Estimates from a network trained on simulations for known or invented materials (not calculations):

Calculations on CaCd$_{2}$P$_{2}$ (0001) [P$\bar{3}$m1] on a CdSe (110) [F$\bar{4}$3m] substrate with ML-r2SCAN+rVV10 with HSE06 band edges yield a valence band offset E$_{v}$(CaCd$_{2}$P$_{2}$) − E$_{v}$(CdSe) of 0.8 eV.